Rough figures, taken from calculations and perturbed at random

Task: estimate the approximate HSE06 result for Al at a site normally held by Hf adjacent to one Nb atom in place of a host Hf atom in monoclinic HfO2.
Answer: binding energy (positive if they attract) (Al_Hf(-1) + Nb_Hf(0) → Al_Hf–Nb_Hf(-1)) 0.2 eV

Task: estimate the approximate HSE06 result for Zr substituting for Si beside a Zr atom occupying a Si site in α-quartz SiO2.
Answer: binding energy of the complex formed via Zr_Si(-1) + Zr_Si(0) → Zr_Si–Zr_Si(-1) 0.08 eV

Task: estimate the approximate HSE06 result for a complex of a Sc_Hf substitution and Sc at a Hf site in HfZrO4 (Pc) (an ordered alloy).
Answer: binding energy with pair and constituents neutral 0.27 eV